A fitted model's guesses:

With ML-DFT-r2SCAN, we obtain for Ca3LaBe2Zn2Cu2Ge4 (space group #156) a reflectance (λ = 633 nm) of 47.4 %.